Surrogate-model predictions

Calculations on Na occupying one Si site in the first coordination shell of the P_N substitutional defect in beta-Si3N4 with surrogate HSE06 yield a binding energy (Fermi level at the valence band's top) of 5.93 eV.
Calculations on interstitial Be paired with an O_i interstitial in α-quartz SiO2 with ML-estimated HSE06 (remark: shallow levels aren't counted) yield a location of ε(-1/-2) above the valence band edge of 6.99 eV.
With surrogate HSE06, we obtain for calcium substituting for indium paired with substitutional potassium on the gallium sublattice in In0.5Ga0.5As, with In and Ga in alternate (001) planes (the real alloy is mostly random) a binding energy (Fermi level at the valence band's top) of 0.35 eV.
With estimated HSE06, we obtain for the B-on-Mg substitution in the first coordination shell of a single Zr atom replacing Mg in rock-salt MgO a fixed-charge binding energy for B_Mg(-1) + Zr_Mg(0) → B_Mg–Zr_Mg(-1) of 1.85 eV.
With ML-HSE06, we obtain for the Cu_i defect and Mo substituting for Al side by side in α-Al2O3 an equilibrium binding energy at the valence band's top of -2.74 eV.
Calculations on a complex of an As_Hf substitution and a Mn atom occupying a Hf site in monoclinic HfO2 (P21/c) with ML-estimated HSE06 yield a charge-conserving binding energy for As_Hf(+1) + Mn_Hf(-1) → As_Hf–Mn_Hf(0) of 0.52 eV.
With ML-estimated HSE06, we obtain for the N_O-P_Cu complex in cuprite Cu2O a binding energy associated with N_O(-1) + P_Cu(+1) → N_O–P_Cu(0) of 1.26 eV.
Calculations on a nearest-neighbor pair of a H_i interstitial and an As_Al substitution in wurtzite AlN (P63mc) with ML-estimated HSE06 yield a binding energy of the +1 complex of 2.03 eV.
With ML-estimated r2SCAN, we obtain for vacancy-assisted W on In sites (with V_In), q = 0 in InP (zinc-blende) a migration barrier of 2.24 eV.
With surrogate HSE06, we obtain for the Ti_Si-Zr_Hf pair in hafnon, HfSiO4 a fixed-charge binding energy for Ti_Si(-1) + Zr_Hf(0) → Ti_Si–Zr_Hf(-1) of 0.22 eV.
With ML-r2SCAN, we obtain for Al in interstitial configuration [+1] in TiO2 (rutile) a diffusion barrier of 1.32 eV.
With estimated HSE06, we obtain for Mg occupying one Zn site in the first coordination shell of the Hf_Zn substitutional defect in InGaZnO4 (P2/m) (an ordered alloy) a binding energy, neutral complex from neutral partners of 0.08 eV.
With ML-estimated HSE06, we obtain for the nearest-neighbour configuration of the Na-on-Ge substitution and the N interstitial in diamond-cubic Ge a binding energy (positive if they attract) (Na_Ge(-1) + N_i(+1) → Na_Ge–N_i(0)) of 1.67 eV.
With ML-estimated HSE06, we obtain for the V_N defect in the first coordination shell of F substituting for N in wurtzite GaN a binding energy for F_N(+2) + v_N(+1) → F_N–v_N(+3) of -0.69 eV.
With ML-HSE06, we obtain for the first-neighbour pair formed by interstitial Co and an interstitial N atom in zinc-blende CdTe (remark: shallow levels aren't counted) a transition level above valence band (+1/0) of 0.56 eV.
With ML-predicted HSE06, we obtain for S at a site normally held by C adjacent to the O_i defect in 3C-SiC a binding energy of the pair in charge state 0 of 0.07 eV.
With ML-estimated HSE06, we obtain for Zr(i)^+1 in ZnSe (F-43m) (zinc-blende) a migration barrier of 1.47 eV.
With surrogate HSE06, we obtain for an interstitial Mn atom paired with the Ni interstitial at nearest-neighbour distance in Si-I (remark: shallow levels aren't counted) a charge transition level (+1/0) below the conduction band minimum of 0.2 eV.
Calculations on La substituting for Ge paired with a C_i interstitial in rutile GeO2 with ML-HSE06 (remark: shallow levels aren't counted) yield a +1/0 level relative to the VBM of 2.58 eV.
With ML-estimated HSE, we obtain for Hf on Sn's site next to interstitial vanadium (V, which isn't a vacancy) in rutile SnO2 (P42/mnm) a binding energy ((Hf_Sn-vanadium_i)[+] from Hf_Sn[0] + vanadium_i[+], positive = bound) of 0.31 eV.
With ML-r2SCAN, we obtain for W in interstitial configuration with charge +2 in ZnS (zinc-blende) a migration barrier of 1.11 eV.
With ML-predicted HSE06, we obtain for the Br_N-V_B pair in c-BN (remark: shallow levels aren't counted) a position of the +1/0 level above the VBM of 2.62 eV.
Calculations on Li_Ga–V_Ga pair with charge -5 in GaAs (zinc-blende) with ML-estimated HSE06 yield a migration barrier of 1.8 eV.
With estimated r2SCAN, we obtain for S on interstitial sites in the 0 charge state in AlAs (F-43m) (zinc-blende) an energy barrier for diffusion (excluding formation) of 1.08 eV.